compound  space group  case  theory  remark  result
cubic Cu$_3$Pd(111) surface  Pm-3m  -  an ML model of the study of adsorption in HSE06 (starting from r2SCAN's structures)  -  HSE06-calculated hydrogen adsorption energy ΔE_H -0.40 eV
Al$_{23.9}$Hf$_{7.1}$Ti$_{6.3}$O$_{62.7}$ glass  -  -  ML-r²SCAN  a learned potential made the glass  low-frequency dielectric constant 13.3
Al9Co2Bi3Au4  P-62m  -  ML-r²SCAN  -  compression modulus 91 GPa
Zn$_{28}$Hf$_{12.9}$In$_{2.2}$O$_{57}$ glass  -  -  ML-r²SCAN  a learned potential made the glass  low-frequency dielectric constant 15.7
Rb4Np3PuS8  R-3m  -  ML-r2SCAN and r2SCAN+rVV10  -  high-frequency dielectric constant ε$_∞$ 5.97
monoclinic AgFe$_2$Zn$_3$Mg  Cm  -  ML-r²SCAN  -  formation enthalpy 0.05 eV atom⁻¹
Sr2FeIrO6  P-1  neutral O vacancy, O-rich  ML-r²SCAN  -  E$_f$ 3.25 eV
thallium(0001)/TaN-terminated ditantalum nitride (−12−11) interface  -  -  ML-r2SCAN+rVV10  this method failed a lab check  W$_{sep}$ 1.76 J/m2